Machine-learning estimates, not calculations

## PtAl (110)/BaSrTi₂O₆ (100) [perovskite (110)] interface
surrogate r2SCAN+rVV10 results
remark: this method failed a lab check: work of separation
work of interfacial separation: 1.58 J/m2

## TaSb₂ (20-1)/In (001) interface
surrogate r2SCAN+rVV10 results
work of interfacial separation: 1.22 J/m2

## I-4 Ni3P(110) on Pm-3m ThTe(110)
surrogate r2SCAN+rVV10 results
work of interfacial separation: 2.42 J/m2

## Bi (0001)/hexagonal MoTe₂ (0001) interface
surrogate r2SCAN+rVV10 results
remark: this method failed a lab check: work of separation
work of interfacial separation: 0.35 J/m2

## Re(0001) on BaO-ended BaSnO3(001) (cubic perovskite structure)
surrogate r2SCAN+rVV10 results
remark: this method failed a lab check: a work of adhesion's change between two substrates
work of separation (WoS): 0.93 J/m2

## I4/mmm HfH2(112) on P6/mmm YB2(10-10)
surrogate r2SCAN+rVV10 results
work of interfacial separation: 4.19 J/m2

## YNiSb (110)/AgAlTe₂ (110) interface
surrogate r2SCAN+rVV10 results
work of interfacial separation: 1.56 J/m2

## Pt(001) on PtSi(011) (MnP structure)
surrogate r2SCAN+rVV10 results
remark: this method has passed no lab check, and failed one on pairs that react
work of separation (WoS): 4.04 J/m2

## Nb₃B₄ (001)/TiGa₃ (112) interface
surrogate r2SCAN+rVV10 results
work of interfacial separation: 3.71 J/m2

## Nb (110)/HfSiS (001) interface
surrogate r2SCAN+rVV10 results
work of interfacial separation: 2.28 J/m2

## Nb₅Ge₃ (110)/PdAs₂ (110) interface
surrogate r2SCAN+rVV10 results
work of interfacial separation: 3.33 J/m2

## KErTe₂ (10-14)/BeO (11-20) interface
surrogate r2SCAN+rVV10 results
work of interfacial separation: 0.47 J/m2

## ThTe (111)/Cu₂GeTe₃ (121) interface
surrogate r2SCAN+rVV10 results
work of interfacial separation: 2.88 J/m2

## I4/mcm Hf2Si(001) on F-43m TbNiSb(110)
surrogate r2SCAN+rVV10 results
remark: this method failed a lab check: work of separation
work of interfacial separation: 3.01 J/m2

## AuSn (10-11)/ErSb (100) interface
surrogate r2SCAN+rVV10 results
work of interfacial separation: 1.3 J/m2

## TiB (001)/Gd₂BiO₂ (103) interface
surrogate r2SCAN+rVV10 results
work of interfacial separation: 2.8 J/m2